Every entry in this file is a machine-learned estimate of what the listed functional would return, not a calculated or measured result. Some random noise has been added.

The ML-estimated r2SCAN number for the segregation energy (energy change on moving the dopant from inside the semiconductor to its most stable interface site) of interstitial Nb at the interface that Si(001) forms with Ba (remark: an idealized interface) is -0.7 eV.
When the first-neighbour pair formed by Ta substituting for W and a single W interstitial in bulk 2H-WS2 is treated with ML-estimated HSE06, the neutral complex binding energy is 1.0 eV.
System: substitutional Te at the interface of IrSn2 on Si(110) (remark: an idealized interface); functional: ML-estimated r2SCAN; interface segregation energy (referenced to the dopant inside the semiconductor, negative if the best interface site attracts it): -1.7 eV.
For the interface between Ta(110) and polar orthorhombic hafnia-type HfO2(110) containing an amount of Cl equivalent to 0.56 ML (remark: not checked against measurements), the relaxed film-substrate work of separation expected from ML-estimated r2SCAN is about 0.62 J/m².
For reference, the ML-estimated r2SCAN interfacial work of separation (both surfaces relaxed, impurity retained by the one that binds it more strongly) for anti-CdI2-type Ta2C(01-11) coated with NiAl(110), with an amount of Cr equivalent to 1/4 ML at the boundary (remark: not checked against measurements) is 2.92 J/m².
Question: For Pt at a site normally held by Ga as a nearest neighbour of one Sb atom in place of a host P atom in zinc-blende GaP, what is the binding energy (neutral pair relative to its separate neutral parts, positive if bound) in ML-estimated HSE06? Answer: 0.5 eV.
For substitutional Fe on the Si site in the first coordination shell of an extra Na atom between lattice sites in Si (Fd-3m), we find the ML-estimated HSE06 neutral binding energy (referenced to the two isolated neutral defects, positive if pairing is favoured) to be about 1.90 eV.
[ML-estimated HSE06] The neutral-interstitial binding energy for interstitial Ti held at a dopant-vacancy complex of composition Al3V in Ge is 2.40 eV.
The ML-estimated HSE06 number for the interstitial trapping energy of the complex formed when the Zr_i defect joins the Be2V cluster in Ge (remark: all defects neutral) is 3.3 eV.
The pairing energy (isolated neutral defects minus neutral pair, positive if bound) obtained with ML-estimated HSE06 for the nearest-neighbour configuration of substitutional Mn on the Ga site and substitutional S on the Sb site in zinc-blende GaSb is 0.95 eV.
